A Se_P center in AgPO2 (space group C2/c) was studied in an ML model of the study of a defect (r2SCAN+rVV10, against HSE06's band edges, with one trapped carrier's self-interaction removed) (remark: further charges may be stable), where its defect's formation energy in mid-gap, under the growth that favours it equals 1.72 eV.